Compound, Space group, Functional, Static εr
PaTa3FeB3O16, "Aea2, No. 41", ML-DFT (r2SCAN), 23.9
Ba2Sm2O5, "I4mm, No. 107", ML-PBE0, 24.4
Ca2MgMn2(CN2)5, "C2/m, No. 12", ML-DFT (r2SCAN), 10.1
MgGe2F6, "P-1, No. 2", ML-r2SCAN and r2SCAN+rVV10, 7.1
Li6CdCl8, Fm-3m, ML-DFT (r2SCAN), 11.4
BiGaHfO5, "C2/c, No. 15", ML-DFT (r2SCAN), 42.5
K4MgCr2Te2O15, C2, ML-r2SCAN and r2SCAN+rVV10, 7.9
CdSiP2, "P-4m2, No. 115", ML-DFT (r2SCAN), 12.3
Gd2O2Se, I4/mmm, ML-hybrid DFT (HSE06), 22.5
BaAg7FeV7F48, "Cm, No. 8", ML-DFT (r2SCAN), 8.8
KNbO3, "R3c, No. 161", ML-r2SCANh, 35.8
CuF2, "C2/m, No. 12", ML-r2SCAN+rVV10 and HSE06, 5.45